Estimated by a model fitted to DFT

1. Pt(110)/NbP(101): surrogate r2SCAN+rVV10 work of separation (WoS) 4.3 J m⁻²
2. Be(0001) on HfO2(100) (polar orthorhombic hafnia structure): surrogate r2SCAN+rVV10 (remark: this method failed a lab check: a work of adhesion's change between two substrates) interfacial cleavage energy 1.2 J m⁻²
3. SiS2(010)/NaInS2(10-14): surrogate r2SCAN+rVV10 work of separation (WoS) 0.3 J m⁻²
4. Ta2B(101)/NaInS2(10-14): surrogate r2SCAN+rVV10 (remark: this method failed a lab check: work of separation) work of separation (WoS) 2.3 J m⁻²
5. PrB6(111)/fcc Co(111): surrogate r2SCAN+rVV10 work of separation (WoS) 3 J m⁻²
6. TaS2(0001)/NbGe2(0001): surrogate r2SCAN+rVV10 work of separation (WoS) 1.4 J m⁻²
7. AlNbO4(001)/InN(11-20): surrogate r2SCAN+rVV10 work of separation (WoS) 1 J m⁻²
8. Pt(110)/LiI(110): surrogate r2SCAN+rVV10 (remark: this method failed a lab check: work of separation) work of separation (WoS) 1.2 J m⁻²
9. Th(100)/Hf3Te2(001): surrogate r2SCAN+rVV10 work of separation (WoS) 1.4 J m⁻²
10. Pm-3n Mo3Ge(100) on I-43d Sc4C3(100): surrogate r2SCAN+rVV10 (remark: this method failed a lab check: work of separation) work of separation (WoS) 3.7 J m⁻²
11. CsF(100)/tetragonal GeO2(100): surrogate r2SCAN+rVV10 work of separation (WoS) 0.3 J m⁻²
12. Ba2ZrO4(001)/Pb2ZrTiO6(110) [perovskite (100)]: surrogate r2SCAN+rVV10 work of separation (WoS) 2.7 J m⁻²
13. Ta5N6(0001)/CdF2(111): surrogate r2SCAN+rVV10 (remark: this method failed a lab check: work of separation) work of separation (WoS) 2.5 J m⁻²
14. Ta2Ni(110)/ErNiSb(110): surrogate r2SCAN+rVV10 (remark: this method failed a lab check: work of separation) work of separation (WoS) 3.4 J m⁻²
15. I4/mmm SrGa4(103) on P4/mmm NbRu(110): surrogate r2SCAN+rVV10 work of separation (WoS) 3 J m⁻²
16. Nb4N5(100)/LiTl(100): surrogate r2SCAN+rVV10 work of separation (WoS) 1.9 J m⁻²